ML estimates for real and hypothetical materials (not simulated directly).

ML-r2SCAN+rVV10 with HSE06 band edges gives orthorhombic PtSi(100) on top of wurtz-stannite AgCd2GaS4(100) (remark: this method failed a lab check) an n-type SBH of 0.8 eV.

ML-r2SCAN predicts that an AuSn/BP(001) Schottky contact has an interfacial energy of 0.9 J m-2.

ML-r2SCAN predicts that a Ti5Sn3/O-terminated diamond(110) Schottky contact has an interfacial energy of -4.3 J m-2.

ML-r2SCAN predicts that Nd3RuO7 [Amm2, no. 38] has a valence-band hole effective mass of 8 mₑ.

an ML model of a dielectric-dependent hybrid + SOC gives BaZrO3/YInO3 on Sr0.5Pb0.5HfO3(001) (remark: this method failed a lab check) an Ec(second layer) - Ec(first layer) of -0.1 eV.

ML-HSE06 gives a-AlON (43.6 at.% Al, 38.3 at.% O and 18 at.% N) (remark: a learned potential made the glass) an estimated bandgap with tail states of 3.9 eV.

ML-r2SCAN predicts that the Be3Nb2CoPO11 (010) surface [Aea2, no. 41] has an ionisation energy of 6.0 eV.

ML-HSE06 predicts that CeZr2C2N [P4/nmm, no. 129] has an estimated E_gap of 0.0 eV.

an ML model of a learned potential predicts that amorphous Si81Mg19 oxide has a mass density ρm of 2.3 g/cm3.

ML-r2SCAN gives the BaRh4In4 (10-12) surface [P63/mmc, no. 194] a work function of 3.6 eV.

ML-r2SCANh gives MnPdPtO6 [P-31c, no. 163] a high-frequency dielectric constant ε∞ of 13.

ML-r2SCAN gives a dilute solid solution of molybdenum in Mn [P4132, no. 213] a heat of solution ΔH_sol from the pure element of 0.3 eV.

ML-HSE06 predicts that ZnGaNS [R3m] has a high-frequency dielectric constant ε∞ of 5.5.

ML-r2SCAN+rVV10 predicts that monolayer SnSe on PdBi2 has a work of adhesion W_adh for rigid separation of 0.5 J m-2.

ML-r2SCAN+rVV10 with HSE06 band edges gives the h-YInO3(10-10)/tetragonal BaO2(001) interface an Ev(film) - Ev(substrate) of -0.6 eV.

ML-r2SCAN+rVV10 with HSE06 band edges predicts that Ga(010) on top of HfO2(210) (polar orthorhombic hafnia structure) has an n-type SBH of 2.4 eV.

ML-HSE06 gives amorphous Mg56Sb38Ti6 oxide (remark: a learned potential made the glass) an estimated bandgap with tail states of 4.1 eV.

ML-HSE06 + SOC predicts that the InxGa1−xSb (x = 0.0625)/ZnxCd1−xSe (x = 0.25) heterojunction, (001) orientation, at the in-plane lattice constant of Al0.5625Ga0.4375Sb (remark: this method failed a lab check) has an Ec(second layer) - Ec(first layer) of -0.4 eV.

ML-r2SCAN+rVV10 predicts that Pd(111) on top of TaN-terminated TaN(11−21) (ε-TaN structure) (remark: this method failed a lab check) has a work of separation of 3.6 J m-2.

ML-r2SCAN gives Nd3Al9TeP8Se3 [Cm] (remark: 4f levels left out) an estimated E_gap of 0.1 eV.

ML-r2SCAN+rVV10 gives Sc(0001) on top of MgWO4(010) (wolframite structure) (remark: this method failed a lab check) a work of separation of 2.4 J m-2.

ML-r2SCAN predicts that the ThSc3Ni2Pd3Rh (010) surface [Pmn21, no. 31] has a specific surface energy of 1.4 J m-2.

ML-r2SCAN+rVV10 gives a v_Te^0 center in EuLiTe2 [P3m1, no. 156] (Te-rich) an E_form of 1.2 eV.

ML-HSE06 predicts that the CrBi3Mo2Cl3O12 (10-1) surface [P-1, no. 2] (from the bulk band edges) has an ionisation energy of 8.1 eV.